Estimates for ideal, clean interfaces

Compound	Method	Remark	Work of separation W_sep [J m-2]
Ni3N(0001)/InSb(111)A junction	ML-r²SCAN+rVV10	this method failed a lab check: work of separation	2.5